Estimated by a model fitted to DFT

Compound; Symmetry; Case; Method; Remark; Result
cubic scandia; Ia-3, cubic; K–Y complex (K_i–Y_Sc); surrogate HSE06; -; binding energy (positive if they attract) (Fermi level at the conduction band's bottom) 0.6 eV
4H-silicon carbide; -; Pt–As complex (PtC–AsSi); ML-predicted HSE06; shallow levels aren't counted; transition level above valence band (0/-1) 2.48 eV
zinc blende ZnSe; F-43m, cubic; F–vacancy complex (F_i–v_Zn); ML-HSE06; -; binding energy (positive if they attract) (between neutral defects) 1.03 eV
bcc tungsten; Im-3m, cubic; diffusion of W-site Ca via W vacancies; estimated r2SCAN; -; migration barrier 2.1 eV
HfZrO4; Pc; Fe on Hf's site next to Sr on Hf's site, an ordered alloy; ML-predicted HSE06; -; binding energy (positive if they attract) (Fe_Hf(0) + Sr_Hf(0) → Fe_Hf–Sr_Hf(0)) 0.81 eV
InGaZnO4 (IGZO); P2/m, monoclinic; Fe–Ti complex (Fe_i–Ti_Ga), an ordered alloy; estimated HSE06; -; binding energy (positive if they attract) (Ti_Ga(+1) + Fe_i(+2) → Ti_Ga–Fe_i(+3)) -0.63 eV
wurtzite beryllium oxide; P63mc, hexagonal; Li–In complex (Li_i–In_Be); ML-estimated HSE06; shallow levels aren't counted; transition level above valence band (+2/0) 6.14 eV
baddeleyite-type hafnia; -; Ti–Ta complex (TiHf–TaHf); estimated HSE06; -; binding energy (positive if they attract) (Ta_Hf(+1) + Ti_Hf(-1) → Ta_Hf–Ti_Hf(0)) 0.34 eV
low quartz (silica); -; interstitial vanadium atom next to P on the O site; estimated HSE06; shallow levels aren't counted; transition level below conduction band (-1/-2) 0.14 eV
θ-aluminum oxide; C2/m, monoclinic; interstitial Ta (Ta_i) diffusion, +3 charge state; ML-predicted r2SCAN; -; migration barrier 1.65 eV
BN (boron nitride); F-43m, cubic; vacancy–Ba complex (VB–BaB); surrogate HSE06; shallow levels aren't counted; transition level below conduction band (-1/-2) 2.66 eV
zinc-blende InP; F-43m; Si on In's site next to interstitial Co; estimated HSE06; -; binding energy (positive if they attract) (between neutral defects) -0.29 eV
wurtzite zinc oxide; P63mc, hexagonal; Sn–As complex (SnZn–AsO); ML-predicted HSE06; shallow levels aren't counted; transition level above valence band (+2/+1) 0.45 eV
β-gallium(III) oxide; -; vacancy–Sr complex (VGa–SrGa); ML-estimated HSE06; -; binding energy (positive if they attract) (Sr_Ga(-1) + v_Ga(+1) → Sr_Ga–v_Ga(0)) 1.51 eV
diamond-cubic germanium; Fd-3m, cubic; N–B complex (N_i–B_Ge); ML-estimated HSE06; -; binding energy (positive if they attract) (B_Ge(-1) + N_i(+1) → B_Ge–N_i(0)) 1.07 eV
rutile titanium dioxide; -; Hf–Ga complex (HfTi–GaTi); ML-estimated HSE06; shallow levels aren't counted; transition level above valence band (0/-1) 0.34 eV
hexagonal lanthana; -; H–Zr complex (H_i–Zr_La); ML-estimated HSE06; -; binding energy (positive if they attract) (Zr_La(-1) + H_i(-1) → Zr_La–H_i(-2)) 0.03 eV
Si2N2O (disilicon dinitride oxide); Cmc21, orthorhombic; vacancy–In complex (VO–InSi); estimated HSE06; -; binding energy (positive if they attract) (between neutral defects) 2.56 eV
HfSiO4; I41/amd; Al on Hf's site next to Mg on Si's site; ML-predicted HSE06; shallow levels aren't counted; transition level above valence band (0/-1) 1.14 eV
c-silicon; -; Na–Mo complex (Na_i–Mo_Si); ML-HSE06; -; binding energy (positive if they attract) (Mo_Si(0) + Na_i(+1) + e⁻ → Mo_Si–Na_i(0)) 0.34 eV
cubic yttria; -; N–C complex (NO–CO); ML-HSE06; -; binding energy (positive if they attract) (C_O(+6) + N_O(+1) → C_O–N_O(+7)) -0.05 eV
wurtzite gallium nitride; -; vacancy–W complex (VGa–WGa); ML-estimated HSE06; shallow levels aren't counted; transition level below conduction band (0/-1) 0.6 eV
monoclinic zirconium dioxide; P21/c, monoclinic; Fe–C complex (FeZr–CZr); ML-predicted HSE06; -; binding energy (positive if they attract) (Fermi level at mid-gap) 0.35 eV
zinc blende boron arsenide; F-43m, cubic; interstitial vanadium diffusion, neutral; ML-HSE06; -; migration barrier 2.53 eV
rutile tin dioxide; -; Nb–Ga complex (NbSn–GaO); surrogate HSE06; -; binding energy (positive if they attract) (Ga_O(+5) + Nb_Sn(+1) → Ga_O–Nb_Sn(+6)) -1.01 eV
zinc blende gallium arsenide; F-43m, cubic; N–C complex (N_i–C_i); ML-HSE06; -; binding energy (positive if they attract) (C_i(0) + N_i(+1) → C_i–N_i(+1)) 2.29 eV
hexagonal germania; -; C–As complex (C_i–As_O); ML-HSE06; shallow levels aren't counted; transition level above valence band (+5/+4) 0.16 eV
zinc blende ZnTe; F-43m, cubic; interstitial Mo (Mo_i) diffusion, +1 charge state; ML-predicted HSE06; -; migration barrier 1.07 eV
wurtzite aluminum nitride; P63mc, hexagonal; interstitial Ta (Ta_i) diffusion, +3 charge state; ML-predicted r2SCAN; -; migration barrier 1.84 eV